Predictions of a model fitted to DFT for materials that may not exist (not first-principles results).

AlNbMoO7 (space group Cm) by ML-r2SCAN+rVV10 -> E_f -2.66 eV atom⁻¹